compound  symmetry  functional  remark  result
ScCoSn3  Cmmm  ML-r²SCAN  -  DOS at the Fermi level 0.514 per eV per atom
Cu₃Au (111)/Ga₂O₃ (100) (β-gallia structure) interface  -  ML-r2SCAN+rVV10  this method failed a lab check  θc 123 deg